Surrogate-model predictions

[ML-predicted HSE06] β-Ga2O3 (C2/m), Zr on Ga's site next to interstitial Cr (remark: shallow levels aren't counted): (3+/2+) CTL above the VBM = 2.38 eV
[ML-estimated HSE06] diamond cubic Si (Fd-3m), Al on Si's site next to a vacancy of Si (remark: shallow levels aren't counted): (1+/0) CTL above the VBM = 0.21 eV
[ML-estimated HSE06] cubic yttrium sesquioxide, complex of a Si atom occupying an Y lattice site and an As atom occupying an Y lattice site (Si_Y–As_Y) (remark: shallow levels aren't counted): (1+/1-) CTL above the VBM = 3.99 eV
[estimated HSE06] monoclinic hafnium(IV) oxide, complex of a Ta atom occupying a Hf lattice site and a Se atom occupying an O lattice site (Ta_Hf–Se_O) (remark: shallow levels aren't counted): (7+/5+) CTL above the VBM = 0.54 eV
[ML-HSE06] indium gallium zinc oxide (InGaZnO4) (P2/m, #10), complex of a Si atom occupying a Zn lattice site and a La atom occupying a Zn lattice site (Si_Zn–La_Zn), an ordered alloy (remark: shallow levels aren't counted): (3+/1+) CTL above the VBM = 2.94 eV
[ML-HSE06] monoclinic ZrO2 (P21/c), Na on Zr's site next to interstitial Li (remark: shallow levels aren't counted): (2+/0) CTL above the VBM = 0.49 eV
[surrogate HSE06] zinc-blende aluminium arsenide (F-43m, #216), complex of a W atom occupying an Al lattice site and a Na atom occupying an Al lattice site (W_Al–Na_Al) (remark: shallow levels aren't counted): (0/1-) CTL above the VBM = 1.11 eV
[ML-predicted HSE06] HfZrO4 (Pc), Ba on Hf's site next to Zr on O's site, an ordered alloy (remark: shallow levels aren't counted): (2-/3-) CTL above the VBM = 5.13 eV